amorphous In0.51Zn0.34W0.15O1.55 was studied in ML-r2SCAN+rVV10 (remark: a learned potential made the glass), where its Young's modulus equals 92 GPa.
Within ML-r2SCAN+rVV10, amorphous Al52Co38Sr10 oxide (remark: a learned potential made the glass) is found to have a Young's modulus of 112 GPa.
Within ML-r2SCAN+rVV10, amorphous Si-Ge-La-O (cation ratio Si:Ge:La = 61:36:3) (remark: a learned potential made the glass) is found to have a Young's modulus of 58 GPa.
Within ML-r2SCAN+rVV10, amorphous InGaZnOx (In:Ga:Zn = 39:32:29) (remark: a learned potential made the glass) is found to have a Young's modulus of 104 GPa.
Within ML-r2SCAN+rVV10, amorphous Al82La10Y8 oxynitride with 28% N (remark: a learned potential made the glass) is found to have a Young's modulus of 149 GPa.
amorphous Ni0.33Fe0.27Co0.21Ta0.19 was studied in ML-r²SCAN (remark: a learned potential made the glass; the modulus is about 15% above a fully relaxed glass's), where its Young's modulus equals 151 GPa.
Within ML-r2SCAN+rVV10, amorphous Ba0.86Se0.09Bi0.05 (remark: a learned potential made the glass) is found to have a Young's modulus of 17.5 GPa.
amorphous Te0.58Se0.28Ge0.14 was studied in ML-r2SCAN+rVV10 (remark: a learned potential made the glass), where its Young's modulus equals 17.5 GPa.
amorphous Fe0.58W0.42 was studied in ML-r²SCAN (remark: a learned potential made the glass; the modulus is about 15% above a fully relaxed glass's), where its Young's modulus equals 183 GPa.
Within ML-r2SCAN+rVV10, amorphous Sr92Cu8 oxide (remark: a learned potential made the glass) is found to have a Young's modulus of 51.8 GPa.
Within ML-r2SCAN+rVV10, amorphous Al57Si28Sc15 oxynitride with 50% N (remark: a learned potential made the glass) is found to have a Young's modulus of 177 GPa.
amorphous Si0.53Al0.27P0.2O1.96 was studied in ML-r2SCAN+rVV10 (remark: a learned potential made the glass), where its Young's modulus equals 68 GPa.
amorphous Al0.8B0.13Nb0.07 was studied in ML-r²SCAN (remark: a learned potential made the glass; the modulus is about 15% above a fully relaxed glass's), where its Young's modulus equals 106 GPa.
amorphous Ta0.47Al0.27Ti0.26O2.1 was studied in ML-r2SCAN+rVV10 (remark: a learned potential made the glass), where its Young's modulus equals 106 GPa.
Within ML-r2SCAN+rVV10, amorphous Se0.55Te0.23Co0.16Ge0.06 (remark: a learned potential made the glass) is found to have a Young's modulus of 21.2 GPa.
Within ML-r²SCAN, amorphous Fe0.72Co0.15Y0.07B0.06 (remark: a learned potential made the glass; the modulus is about 15% above a fully relaxed glass's) is found to have a Young's modulus of 126 GPa.